crystal  symmetry  case  method  remark  result
Rb<sub>2</sub>PtC<sub>2</sub>(10-10) on top of SiGe(110)  -  -  ML-r2SCAN+rVV10 with HSE06 band edges  -  ΔE<sub>v</sub> (Rb<sub>2</sub>PtC<sub>2</sub> relative to SiGe) 0.17 eV
Co(OH)<sub>2</sub>·H<sub>2</sub>O  P31c  -  ML-r2SCAN  -  static k value 6.21
InGa2AlO6  C2/c  interstitial H  an ML model of the study of a defect (r2SCAN, against HSE06's band edges)  further charges may be stable  energy of formation of the defect with the Fermi energy at the gap centre, in the growth limit that favours it 0.07 eV
Ag<sub>2</sub>In<sub>2</sub>Mg<sub>2</sub>Y<sub>2</sub>Sr<sub>3</sub>  Cm  -  ML-r2SCAN  -  shear modulus G 19.5 GPa
rock salt-structured ZrN(001)/Sr(111) interface  -  -  ML-r2SCAN+rVV10  this method failed a lab check  interfacial work of separation 1.06 J/m²
cubic perovskite-structured SrVO<sub>3</sub>(110)/K(110) interface  -  -  ML-r2SCAN+rVV10  this method failed a lab check  interfacial work of separation 0.87 J/m²
Pnma Ni2Si(100) on F-43m BeTe(110)  -  -  ML-r2SCAN+rVV10 with HSE06 band edges  this method failed a lab check  Schottky barrier to the conduction band 1.55 eV
Cu<sub>2</sub>Ni<sub>3</sub>Y  P6/mmm  (21-32) facet  ML-r2SCAN  -  E<sub>vac</sub> − E<sub>F</sub> 4.06 eV
two-layer TaITe<sub>3</sub>  -  -  ML-r2SCAN+rVV10  this method failed a lab check  work of adhesion 0.291 J/m²
HgTl<sub>2</sub>Br<sub>8</sub>  C2/m  -  ML-r2SCAN+rVV10  -  incompressibility 14.5 GPa
α-In<sub>2</sub>Se<sub>3</sub> monolayer (octahedral In down) in contact with NiSi<sub>2</sub>(111)  -  -  ML-r2SCAN+rVV10 with HSE06 band edges  this method failed a lab check  Schottky barrier to the conduction band -0.44 eV
GaSb(110)/AuSn interface  -  -  ML-r2SCAN  -  interfacial energy per unit area (γ<sub>int</sub>) 0.49 J/m²